Surrogate-model predictions

chalcopyrite MgGeAs$_2$(110)/rock-salt MgO(100) interface by ML-r2SCAN+rVV10 → ideal work of separation 0.35 J/m²